Estimates for ideal, clean interfaces

Calculations on Li(110) deposited on Ti8Se3(20-1) with ML-predicted r2SCAN+rVV10 yield a work of separation of 1.82 J/m2. With ML-predicted r2SCAN+rVV10, we obtain for Fm-3m Ca(110) on Pm-3m ZrRu(110) a work of separation of 2.02 J/m2. With ML-predicted r2SCAN+rVV10, we obtain for NbO(110) deposited on Ag3PO4(110) (remark: this method failed a lab check: work of separation) a work of separation of 2.32 J/m2. Calculations on Co2FeAl(100) deposited on Sb2AsS2(20-1) with ML-predicted r2SCAN+rVV10 (remark: this method failed a lab check: work of separation) yield a work of separation of 2.26 J/m2. With ML-predicted r2SCAN+rVV10, we obtain for Fm-3m Au(111) on I-4 Ni3P(101) a work of separation of 2.42 J/m2. Calculations on FeSn(20-21) deposited on Pd3Te2(110) with ML-predicted r2SCAN+rVV10 yield a work of separation of 2.2 J/m2. Calculations on I4/mcm Mo2B(211) on I4/mmm TiGa3(112) with ML-predicted r2SCAN+rVV10 yield a work of separation of 3.76 J/m2. With ML-predicted r2SCAN+rVV10, we obtain for W2C(010) deposited on YPd3(111) a work of separation of 3.89 J/m2. With ML-predicted r2SCAN+rVV10, we obtain for CrB(010) deposited on LaH2(111) a work of separation of 2.24 J/m2. Calculations on Cu(001) bonded to Mo-ended Mo2B(001) with ML-predicted r2SCAN+rVV10 (remark: this method has passed no lab check, and failed one on pairs that react) yield a work of separation of 3.95 J/m2. Calculations on Ni(111) on Nb2C(01−12) (anti-CdI2 structure) with ML-predicted r2SCAN+rVV10 (remark: this method has passed no lab check, and failed one on pairs that react) yield a work of separation of 3.77 J/m2. With ML-predicted r2SCAN+rVV10, we obtain for MgF2(100) deposited on Tl2O(0001) a work of separation of 0.24 J/m2. With ML-predicted r2SCAN+rVV10, we obtain for NiSb2(010) deposited on AlGaN2(010) [wurtzite (10-10)] (remark: this method failed a lab check: work of separation) a work of separation of 1.29 J/m2. Calculations on Pca21 ZrO2(100) on Pnma BaBr2(100) with ML-predicted r2SCAN+rVV10 yield a work of separation of 0.55 J/m2. Calculations on PdP2O6(010) deposited on As2Se3(010) with ML-predicted r2SCAN+rVV10 yield a work of separation of 0.34 J/m2. With ML-predicted r2SCAN+rVV10, we obtain for CdGeAs2(110) deposited on CaSe(100) a work of separation of 0.47 J/m2.